Provenance: each value below was estimated by a machine-learned model emulating the named method, and none was calculated or measured. Some random noise has been added.

Estimated HSE06 | a defect pair in silicon with substitutional N on the Si site next to an extra N atom between lattice sites | pair binding strength (energy by which the neutral pair lies below its separate neutral constituents) | 2.2 eV
In estimated HSE06, the total vacancy-dopant binding energy associated with a cluster of one Al and two Ge substituted next to a vacancy in Si (Fd-3m) (remark: all defects neutral) is about 2.60 eV.
We report the estimated r2SCAN+rVV10 interfacial work of separation (both surfaces relaxed, impurity retained by the one that binds it more strongly) for Zn(0001) on CrB-type NbB(111) with 8.5e14 atoms/cm² of Ti between them (remark: this method has passed no lab check, and failed one on pairs that react) as 3.09 J/m².
With estimated HSE06, the binding energy (neutral pair relative to its separate neutral parts, positive if bound) for a pair of adjacent defects in ZnO (P63mc) comprising one Ni atom in place of a host Zn atom and the V_Zn defect is about 2.00 eV.
Checked the estimated r2SCAN best-site segregation energy (interface minus semiconductor interior) for substitutional Si on the Ge site at the boundary between Ge(001) and a film of Sr (remark: an idealized interface) and got 0.2 eV.
